Surrogate-model predictions for real and hypothetical materials:

compound; symmetry; functional; birefringence at long wavelengths
rhombohedral Hf3CO4; R-3m; ML-r2SCAN shifted to the HSE06 gap; 0.179